InAs0.75P0.25/Sn on InP(001) / ML-HSE06 with spin–orbit coupling (remark: this method failed a lab check) / E_c(second layer) - E_c(first layer) 0.65 eV
GaAs/In0.4375Al0.1875Ga0.375As on InP(001) / ML-HSE06 with spin–orbit coupling (remark: this method failed a lab check) / E_c(second layer) - E_c(first layer) -0.02 eV
GaN–Mg0.25Cd0.125Zn0.625O heterointerface, strained to In0.25Ga0.75N (0001) / ML-HSE06 with spin–orbit coupling (remark: this method failed a lab check) / E_c(second layer) - E_c(first layer) -0.24 eV
In0.4375Ga0.5625As0.625P0.375/Al0.5625Ga0.4375As on GaAs(110) / ML-HSE06 with spin–orbit coupling (remark: this method failed a lab check) / E_c(second layer) - E_c(first layer) 0.42 eV
Al0.75Ga0.25As0.5625P0.4375/ZnS0.4375Se0.5625 on In0.3125Al0.25Ga0.4375As(110) / ML-HSE06 with spin–orbit coupling (remark: this method failed a lab check) / E_c(second layer) - E_c(first layer) -0.30 eV
In0.5Ga0.5As/AlAs0.875Sb0.125 on GaAs0.6875Sb0.3125(001) / ML-HSE06 with spin–orbit coupling (remark: this method failed a lab check) / E_c(second layer) - E_c(first layer) 0.59 eV
In0.75Ga0.25P/Hg0.125Zn0.625Mg0.25Se on Zn0.8125Cd0.1875Se0.5625Te0.4375(001) / ML-HSE06 with spin–orbit coupling (remark: this method failed a lab check) / E_c(second layer) - E_c(first layer) 0.10 eV
Hg0.6875Cd0.3125Te–Hg0.375Cd0.625S0.25Te0.75 heterointerface, strained to InSb (110) / ML-HSE06 with spin–orbit coupling (remark: this method failed a lab check) / E_c(second layer) - E_c(first layer) 0.05 eV
Zn0.4375Cd0.5625Se–InAs0.125P0.875 heterointerface, strained to InP (001) / ML-HSE06 with spin–orbit coupling (remark: this method failed a lab check) / E_c(second layer) - E_c(first layer) 0.01 eV
GaAs–In0.875Ga0.125P heterointerface, strained to In0.0625Al0.9375P (001) / ML-HSE06 with spin–orbit coupling (remark: this method failed a lab check) / E_c(second layer) - E_c(first layer) -0.26 eV
In0.5625Al0.1875Ga0.25As–InAs0.125P0.875 heterointerface, strained to GaAs (001) / ML-HSE06 with spin–orbit coupling (remark: this method failed a lab check) / E_c(second layer) - E_c(first layer) 0.03 eV
GaAs0.0625P0.9375–GaAs0.25P0.75 heterointerface, strained to GaAs (001) / ML-HSE06 with spin–orbit coupling (remark: this method failed a lab check) / E_c(second layer) - E_c(first layer) 0.09 eV
Si0.4375Ge0.5625–Si0.25Ge0.75 heterointerface, strained to Si0.46875Ge0.53125 (001) / ML-HSE06 with spin–orbit coupling (remark: this method failed a lab check) / E_c(second layer) - E_c(first layer) 0.12 eV
Zn0.3125Cd0.6875Te–AlSb heterointerface, strained to CdTe (001) / ML-HSE06 with spin–orbit coupling (remark: this method failed a lab check) / E_c(second layer) - E_c(first layer) 0.26 eV
ZnSe/GaAs0.5625P0.4375 on In0.375Ga0.625P(001) / ML-HSE06 with spin–orbit coupling (remark: this method failed a lab check) / E_c(second layer) - E_c(first layer) 0.18 eV
AlAs–Al0.6875Ga0.3125As0.4375Sb0.5625 heterointerface, strained to GaAs (110) / ML-HSE06 with spin–orbit coupling (remark: this method failed a lab check) / E_c(second layer) - E_c(first layer) -0.06 eV